{"compound": "a-Al2O3-BaO-GeO2-Y2O3 (molar ratio 35.5:44:14.2:6.4)", "method": "an ML model of a learned potential", "density [g/cm³]": 3.95}